Machine-learning estimates for materials that may not exist.

rubidium scandium chromium sulfide Rb₃Sc₂CrS₆ (space group C2/m, no. 12) by ML-r²SCAN → static permittivity 12.4
sodium zinc indium fluoride Na₂ZnInF₇ (space group Pnma, no. 62) by ML-r2SCAN+U and HSE06 → static permittivity 7.8
Cs₄Gd₄Se₆SO (space group P-1, no. 2) by ML-r2SCAN and r2SCAN+rVV10 → static permittivity 12.2
Si3N4 (space group P63/m) by ML-r²SCAN → static permittivity 7.7